# Properties predicted by machine learning for possibly hypothetical materials (not first-principles results)

Calculations on LaZrIr2Ga in I-4m2 with ML-r2SCAN yield a daylight through a 10 nm film of 25 %. With ML-r2SCAN, we obtain for Ti5BAl2 in I4/mmm a daylight through a 10 nm film of 22 %. With ML-r2SCAN, we obtain for Y2TiMnSi2 in P-4m2 a daylight through a 10 nm film of 28 %. Calculations on La3Cu4Ni3Au2 in P4/mmm with ML-r2SCAN yield a daylight through a 10 nm film of 25 %. Calculations on Ca8La in I4/mmm with ML-r2SCAN yield a daylight through a 10 nm film of 54 %. Calculations on La3Cu3Ga8 in Immm with ML-r2SCAN yield a daylight through a 10 nm film of 15 %. With ML-r2SCAN, we obtain for Ba2SiP4In3 in P-4m2 a daylight through a 10 nm film of 40 %. Calculations on Ba8CaIn2Cu2Au4 in Cm with ML-r2SCAN yield a daylight through a 10 nm film of 46 %. Calculations on FeCoSn in P-62m with ML-r2SCAN yield a daylight through a 10 nm film of 21 %. Calculations on Sc4AuBiSe2 in P2/m with ML-r2SCAN yield a daylight through a 10 nm film of 39 %. Calculations on La2Ga6Al in P-3m1 with ML-r2SCAN yield a daylight through a 10 nm film of 15 %. With ML-r2SCAN, we obtain for Ca2Ir3NiSi4 in P-4m2 a daylight through a 10 nm film of 35 %. With ML-r2SCAN, we obtain for Sc2Sr in Pnma a daylight through a 10 nm film of 35 %. With ML-r2SCAN, we obtain for La2TiPd in P4/mmm a daylight through a 10 nm film of 23 %. Calculations on AgNi6Zn5 in Cmmm with ML-r2SCAN yield a daylight through a 10 nm film of 33 %. With ML-r2SCAN, we obtain for Ba4Hf2Ge6P7 in P63/mmc a daylight through a 10 nm film of 30 %. With ML-r2SCAN, we obtain for Ba2OsSb3Sn4 in P-4m2 a daylight through a 10 nm film of 25 %. Calculations on Sc2Pd3Cu2 in C2/m with ML-r2SCAN yield a daylight through a 10 nm film of 31 %. Calculations on V2CIr in I4/mmm with ML-r2SCAN yield a daylight through a 10 nm film of 13 %. With ML-r2SCAN, we obtain for Zr20Ta3Cr in P2/c a daylight through a 10 nm film of 22 %. With ML-r2SCAN, we obtain for CuMnPd2 in I4/mmm a daylight through a 10 nm film of 17 %. With ML-r2SCAN, we obtain for SmZrSn in P4/nmm a daylight through a 10 nm film of 26 %. With ML-r2SCAN, we obtain for Ba6VAu in Cmmm a daylight through a 10 nm film of 45 %. Calculations on Sr2GaCo in Amm2 with ML-r2SCAN yield a daylight through a 10 nm film of 36 %. Calculations on Ti3Al4Sn2 in P-3m1 with ML-r2SCAN yield a daylight through a 10 nm film of 22 %. With ML-r2SCAN, we obtain for Ta10Ti2Cr3Fe3Pt42 in P4mm a daylight through a 10 nm film of 14 %. With ML-r2SCAN, we obtain for Mg2CuAs2 in P6_3/m a daylight through a 10 nm film of 61 %. Calculations on Nd2ScTaAu2 in P2_1 with ML-r2SCAN yield a daylight through a 10 nm film of 25 %. Calculations on AuTi4N3 in P6_3/mmc with ML-r2SCAN yield a daylight through a 10 nm film of 28 %. Calculations on Y2Mn4Ni3Pd12 in Pmn21 with ML-r2SCAN yield a daylight through a 10 nm film of 22 %. With ML-r2SCAN, we obtain for ScV3Ga6Ni36Po9 in P-43m a daylight through a 10 nm film of 23 %. With ML-r2SCAN, we obtain for BaSr3InAg13 in Immm a daylight through a 10 nm film of 40 %.